These notes report only estimates from a machine-learned model of what the named methods would give, not calculations or measurements. Some random noise has been added.

ML-predicted HSE06 puts the binding energy Eb (energy released on pairing) for neutral pair from neutral constituents for substitutional C on the Si site adjacent to substitutional Be on the Ge site in zincblende SiGe (modeled as an ordered alloy) at 0.4 eV.
Modelling a complex of an yttrium-for-silicon substitution and a bromine-for-silicon substitution in zinc blende GeSi (compositionally ordered alloy) with ML-predicted HSE06, one finds that the binding energy Eb for neutral pair from neutral constituents (positive if bound) is about 1.9 eV.
Property: overall cluster binding energy (all species neutral, positive when more stable than the fully separated parts); system: the vacancy-centred Sb2SnV cluster in diamond-cubic Ge; ML-predicted HSE06 value: 3.65 eV.
Our ML-predicted HSE06 estimate of the binding energy (positive if they attract) (between neutral defects) for a defect pair of Al at a substitutional site and C at a substitutional site (AlSi–CSi) in diamond cubic Si (Fd-3m) is 0.9 eV.
ML-predicted HSE06 predicts the trapping energy (energy released when the neutral cluster binds one more neutral interstitial) for a vacancy decorated with two Mg on adjacent substitutional sites in diamond cubic Si (Fd-3m) with an interstitial fluorine atom attached to be about 2.70 eV.
For diamond-cubic Ge containing the molybdenum interstitial attached to a dopant-vacancy complex of composition As4V, the incremental binding energy (separate cluster and interstitial minus the combined complex, all neutral) at the ML-predicted HSE06 level of theory is 1.9 eV.
The entry for the tin–sulfur complex (SnGe–SGe) in zincblende SiGe (ordered arrangement of the alloy atoms) records the ML-predicted HSE06 binding energy (positive if they attract) (between neutral defects) as 0.2 eV.
The predicted binding energy (positive if they attract) (between neutral defects) for a rhenium–cobalt defect pair (Re_Ge–Co_i) in diamond-cubic Ge, using ML-predicted HSE06, is 1.4 eV.
Property: pair binding energy for neutral defects (isolated defects minus complex); system: the Sn–Mn complex (Sn_Ge–Mnᵢ) in zinc-blende Si₀.₅Ge₀.₅ (#216, ordered alloy); ML-predicted HSE06 value: about 0.49 eV.
With the ML-predicted HSE06 functional, the binding energy (positive if they attract) (between neutral defects) for Ge-site In neighboring a Li interstitial (In(Ge)–Li(i)) in zinc-blende SiGe (F-43m, chemically ordered alloy) works out to 2.02 eV.
Using ML-predicted HSE06, we find that the binding energy of the complex for neutral pair from neutral constituents (energy cost of separating the pair) for substitutional W on the Ge site paired with a Co interstitial (W_Ge–Co_i) in zinc-blende SiGe (ordered alloy) is 1.5 eV.
In ML-predicted HSE06, the trap binding energy (last interstitial only, all species neutral, positive if trapped) associated with a single copper interstitial trapped by a vacant site bordered by one Ga in substitutional positions in α-germanium is about 3.29 eV.
